According to ML-r²SCAN, amorphous In55Pt40Zn5 oxide (remark: a learned potential made the glass) has a static dielectric constant of 15.4. At the ML-DD-RSH-CAM level, the point defect Pd_{Y} in YAgTe2 (P-42_1m, #113) (remark: further charges may be stable) shows a (+/0) thermodynamic transition level above the valence band edge of 0.01 eV. According to ML-r2SCAN with HSE06 band edges, a TiGe2/ZnO(000-1) Schottky junction (remark: this method failed a lab check) has a Schottky barrier Φ_n of 0.36 eV. At the ML-r2SCAN+rVV10 level, Tl2FBr2Cl2 (Pmm2, #25) shows a predicted band gap of 0.67 eV.